Rough figures, taken from calculations and perturbed at random

[approximate HSE06] monoclinic ZrO2 (space group P21/c), one Ti atom in place of a host Zr atom next to one Ga atom in place of a host Zr atom: 0/-1 charge-state transition energy above the VBM = 1.25 eV
[approximate HSE06] monoclinic HfO2, Mg on Hf's site next to S on O's site (remark: Mg_Hf–S_O(+4) may not be converged): E(+4/+2) − E_VBM = 0.96 eV